amorphous SiO2/HfO2 with a dipole layer of Ge oxide (10.9×10¹⁴ cations/cm²) | ML-r2SCAN meta-GGA (remark: a learned potential made the glass; this method failed a lab check; the HfO2 is largely crystalline) | V_t shift: -0.060 V
Au(111)–TiS3 monolayer interface | ML-r²SCAN+rVV10 | unrelaxed work of adhesion: 0.64 J m⁻²
glassy Sc0.47B0.4Si0.13O1.56 | ML-r2SCAN meta-GGA (remark: a learned potential made the glass) | low-frequency dielectric constant: 10.0
glassy Zn0.44Te0.41Y0.15 | ML-r2SCAN meta-GGA (remark: a learned potential made the glass) | low-frequency dielectric constant: 17.6